Formula & Symmetry & Method & Phonon contribution to the Helmholtz free energy (T = 200 K) [meV per atom] \\
\hline
NiF$_2$ & Pbcn & ML-r2SCAN & 43.8 \\
CaHfAs2O8 & I-4m2 & ML-r2SCAN & 65.2 \\
BaSrF2 & R-3m & ML-r2SCAN & -1.3 \\
RbCl·H2O & Pmm2 & ML-r²SCAN+rVV10 & 119.7 \\
SrCaFe$_2$Si$_4$O$_{12}$ & I$\bar{4}$2m & ML-r²SCAN+U & 75.1 \\
Cs$_2$Li$_3$InO$_4$ & Cmcm & ML-r2SCAN & 37.5 \\
RbKPtSe$_2$ & Imm2 & ML-r²SCAN+rVV10 & -12.7 \\
Y$_2$Te$_2$S & Cmcm & ML-r2SCAN & -5.7 \\
Cs2CeI6 & P-3m1 & ML-r2SCAN & -46.0 \\
Mg$_2$GeSiSb$_4$ & I$\bar{4}$ & ML-r²SCAN+rVV10 & 3.8 \\
BaZr2 & C222 & ML-r2SCAN & -20.9 \\
Ag$_2$SnSiSe$_3$O & Cm & ML-r2SCAN & 0.3 \\
Ba$_{15}$Pa$_8$Ta$_4$IrO$_{44}$ & P2$_1$/m & ML-r2SCAN & 30.5 \\
MgScGaTe$_4$ & I$\bar{4}$ & ML-r²SCAN+rVV10 & -9.5 \\
In$_2$GaI$_9$ & C2/m & ML-r²SCAN+rVV10 & -35.7 \\
MgFeSn$_3$As$_3$ & I4$_1$/amd & ML-r2SCAN & -3.0 \\
Sr2Ta2O7 & C2/m & ML-r2SCAN & 45.8 \\
Ba$_2$AuAsO & P2$_1$/m & ML-r²SCAN+rVV10 & -9.1 \\
CsBiCdTe$_3$ & Cmcm & ML-r²SCAN+rVV10 & -34.8 \\
ErFeO3 & Pnma & ML-r²SCAN+U & 50.5 \\
MoVSbO$_6$ & P4$_2$nm & ML-r²SCAN+U & 66.1 \\
Cu$_6$TaSnS$_8$ & P6$_3$mc & ML-r2SCAN & 14.2 \\
K2LaTmS4 & R-3m & ML-r²SCAN+rVV10 & 7.1 \\
B2SiO5 & P-1 & ML-r2SCAN & 119.1 \\
Sc$_2$ZrSe$_3$ & P$\bar{3}$m1 & ML-r²SCAN+rVV10 & 5.2 \\
Pd3P2 & Cmcm & ML-r2SCAN & 9.7 \\
AgZn$_2$GaTe$_4$ & Pm & ML-r2SCAN & -16.6 \\
ScLaMgRuO$_6$ & Pc & ML-r2SCAN & 54.2 \\
Sr$_3$Ni$_6$Pd$_4$Pb$_2$O$_{21}$ & P222 & ML-r²SCAN+U & 52.1 \\
Ca$_2$Mg$_2$As$_3$ & C2/m & ML-r2SCAN & 11.1 \\
Ba$_2$Te$_5$O$_9$ & P4/mmm & ML-r2SCAN & 28.2 \\
CaCrTeO$_6$ & Cc & ML-r²SCAN+U & 65.0 \\